Calculated results with some random noise added

Q: What does approximate HSE06 give for the Ti_Hf-O_i pair in polar orthorhombic HfO2?
A: The E_B (neutral) is 0.34 eV.